# A fitted model's guesses for known or invented materials (not simulated directly)

When glassy Pb0.59Sn0.41Ox is calculated with ML-r2SCAN+rVV10 (remark: a learned potential made the glass), the Young's modulus is 45.2 GPa.
We ran ML-DFT-r2SCAN on melt-quenched amorphous Fe–Zr–B (62 at.% Fe, 14 at.% Zr and 24 at.% B) (remark: a learned potential made the glass; the modulus is about 15% above a fully relaxed glass's) and found that its Young's modulus is 159 GPa.
We ran ML-r2SCAN+rVV10 on amorphous Ge30As6S41Te23 (remark: a learned potential made the glass) and found that its Young's modulus is 19.9 GPa.
When amorphous Al91Mg9 oxynitride with 26% N is calculated with ML-r2SCAN+rVV10 (remark: a learned potential made the glass), the Young's modulus is 175 GPa.
We ran ML-r2SCAN+rVV10 on glassy La-Y-Sc-O-N (cation ratio La:Y:Sc = 79:15:6, N/(N+O) = 0.18) (remark: a learned potential made the glass) and found that its Young's modulus is 77 GPa.
When amorphous Fe74B21Co5 is calculated with ML-DFT-r2SCAN (remark: a learned potential made the glass; the modulus is about 15% above a fully relaxed glass's), the Young's modulus is 179 GPa.
We ran ML-r2SCAN+rVV10 on glassy K0.56Nb0.44Ox (remark: a learned potential made the glass) and found that its Young's modulus is 33.2 GPa.
When glassy Hf0.41Nb0.38Si0.21Ox is calculated with ML-r2SCAN+rVV10 (remark: a learned potential made the glass), the Young's modulus is 90 GPa.
We ran ML-r2SCAN+rVV10 on glassy Ga–Ge–Si–Sb (28 at.% Ga, 13 at.% Ge, 49 at.% Si and 10 at.% Sb) (remark: a learned potential made the glass) and found that its Young's modulus is 88 GPa.
We ran ML-DFT-r2SCAN on melt-quenched amorphous W–Ni–B (56 at.% W, 11 at.% Ni and 33 at.% B) (remark: a learned potential made the glass; the modulus is about 15% above a fully relaxed glass's) and found that its Young's modulus is 278 GPa.
We ran ML-r2SCAN+rVV10 on melt-quenched amorphous Zr–In (67 at.% Zr and 33 at.% In, 2.722 g/cc) (remark: a learned potential made the glass) and found that its Young's modulus is 98 GPa.
When melt-quenched amorphous Co–Fe–B (49 at.% Co, 22 at.% Fe and 29 at.% B) is calculated with ML-DFT-r2SCAN (remark: a learned potential made the glass; the modulus is about 15% above a fully relaxed glass's), the Young's modulus is 201 GPa.
When glassy Si-Ca-O-N (cation ratio Si:Ca = 88:12, N/(N+O) = 0.31) is calculated with ML-r2SCAN+rVV10 (remark: a learned potential made the glass), the Young's modulus is 110 GPa.
We ran ML-r2SCAN+rVV10 on glassy Si–Sb–S (4 at.% Si, 74 at.% Sb and 22 at.% S) (remark: a learned potential made the glass) and found that its Young's modulus is 27.9 GPa.
When glassy Si–As–Se (12 at.% Si, 10 at.% As and 78 at.% Se) is calculated with ML-r2SCAN+rVV10 (remark: a learned potential made the glass), the Young's modulus is 12.1 GPa.
When amorphous Si86Nb14 oxide is calculated with ML-r2SCAN+rVV10 (remark: a learned potential made the glass), the Young's modulus is 62 GPa.